Neural-network predictions for real and hypothetical materials (not calculations)

SrSnO$_{3}$/SrZr$_{0.75}$Hf$_{0.25}$O$_{3}$, coherently strained to (001)-oriented BaZr$_{0.75}$Hf$_{0.25}$O$_{3}$ | an ML model of a dielectric-dependent hybrid+SOC (remark: this method failed a lab check) | conduction band step from SrSnO$_{3}$ to SrZr$_{0.75}$Hf$_{0.25}$O$_{3}$ 2.17 eV
LiCaNdF6 (P3) | ML-r²SCANh | formation energy -3.92 eV per atom
zirconium in molybdenum at 450 K | ML-DFT (r2SCAN) | ΔG$_{seg}$ (bulk → GB) -0.66 eV
Cs2 Sn1 Te5 (I4/mcm, No. 140), (100) slab | ML-r²SCAN+rVV10 | E$_{vac}$ − E$_{VBM}$ 4.78 eV
a-GeAsSbTe (atomic ratio Ge:As:Sb:Te = 8:13:3:76) | ML-r²SCAN+rVV10 (remark: a learned potential made the glass) | E$_{form}$ 0.10 eV per atom
Fr2 Np1 O4 (I4/mmm, No. 139), migration of the O vacancy, ion charge: -2, path: the easiest | ML-HSE06 on a learned potential's paths | activation energy for migration 0.70 eV
amorphous Zr48Lu26Al26 oxide | ML-r²SCAN with HSE06's shift (remark: a learned potential made the glass; this method failed a lab check) | estimated optical band gap (Tauc) 5.32 eV
B1 Ba1 Bi1 Se4 (C2/m, No. 12) | ML-r²SCAN+rVV10 | bulk modulus 28.9 GPa
Cr1 Li2 O4 Ti1 (C2/c, No. 15) | ML-hybrid DFT (HSE06) | estimated band gap 2.16 eV
CuPu2S3Br (Cm), (010) surface | ML-DFT (r2SCAN) | E$_{vac}$ − E$_{VBM}$ 4.66 eV
Ba6 I1 O8 Pu1 (P4/mbm, No. 127), neutral v$_{\mathrm{O}}$ center, oxygen chemical potential at its upper limit | ML-r²SCAN+rVV10 | energy of formation 4.77 eV
NiPb on top of a-HfO$_{2}$ | ML-DFT (r2SCAN) (remark: a learned potential made the glass; this method failed a lab check) | effective gate work function φ$_{m}$,eff 4.20 eV
amorphous Pt0.8Al0.2O1.54N0.17 on InGaAs2 | ML-r²SCAN with hybrid band edges (remark: a learned potential made the glass; this method failed a lab check) | conduction band step from InGaAs$_{2}$ to Pt$_{0.8}$Al$_{0.2}$O$_{1.54}$N$_{0.17}$ 1.70 eV
InAs/In$_{0.25}$Ga$_{0.75}$P, coherently strained to (110)-oriented InP | ML-HSE06+SOC (remark: this method failed a lab check) | valence band step from In$_{0.25}$Ga$_{0.75}$P to InAs 0.39 eV
I2 Sb1 Sn3 (P-3m1, No. 164) | ML-r²SCAN+rVV10 | shear modulus 14.5 GPa
LaAlO3 (R-3c), (10-14) surface, from the bulk band edges | ML-hybrid DFT (HSE06) | E$_{vac}$ − E$_{VBM}$ 7.49 eV
Ti3CoO7 (P21) | ML-DFT (r2SCAN) | formation energy -2.92 eV per atom
La2Sc2TiZn3O11 (R32) | ML-DFT (r2SCAN) | effective hole mass 2.02 m_e
crystalline Ta$_{3}$AlN$_{4}$ on top of a-ZrO$_{2}$ | ML-DFT (r2SCAN) (remark: a learned potential made the glass; this method failed a lab check) | effective gate work function φ$_{m}$,eff 3.93 eV
Mo2 N1 W1 (C2/m, No. 12), (001) slab | ML-DFT (r2SCAN) | surface energy per unit area 2.28 J m-2
amorphous As4Ge4Se92 | ML-r²SCAN+D3 (remark: a learned potential made the glass) | E$_{form}$ 0.05 eV per atom
P4 S3 Sc8 (C2/m, No. 12) | ML-r²SCAN+rVV10 | bulk modulus 96 GPa
Mg3 O6 W1 (R-3, No. 148), Cl$_{\mathrm{O}}$ center | ML-hybrid DFT (HSE06) (remark: further charges may be stable) | E(0/+) - E$_{VBM}$ 3.85 eV
a-Al–Si–O–N (29.9 at.% Al, 11.1 at.% Si, 43.1 at.% O and 15.9 at.% N) | ML-DFT (r2SCAN) (remark: a learned potential made the glass) | estimated band gap including tail states 3.35 eV
Al1 Au2 P4 (Cmmm, No. 65) | ML-DFT (r2SCAN) | plasma frequency 3.96 eV
Lu3 O6 Sc1 (R-3, No. 148) | ML-DFT (r2SCAN) | effective hole mass 4.0 m_e
Ca1 O3 V1 (Pnma, No. 62), (201) slab | ML-DFT (r2SCAN) | surface energy per unit area 1.10 J m-2
amorphous Ga16Si18S47Se19 | an ML model of a learned potential | mass density (ρ) 2.68 g/cm³
Mg4Ga9Sb9P4 (P-6) | ML-r²SCAN+rVV10 | estimated band gap 0.36 eV
Cl6 Co1 Ge1 (R-3, No. 148), (0001) slab, from the bulk band edges | ML-DFT (r2SCAN) | E$_{vac}$ − E$_{VBM}$ 7.50 eV
InAlAs$_{2}$/a-Zr$_{0.6}$Tm$_{0.4}$O$_{1.8}$ interface | ML-r²SCAN with hybrid band edges (remark: a learned potential made the glass; this method failed a lab check; 4f levels left out) | conduction band step from InAlAs$_{2}$ to Zr$_{0.6}$Tm$_{0.4}$O$_{1.8}$ 1.59 eV
R-3c Cr2O3(01-12) on Imma Zn2SnO4(001) [spinel (100)] | ML-r²SCAN+rVV10 (remark: this method failed a lab check) | work of separation 2.10 J m-2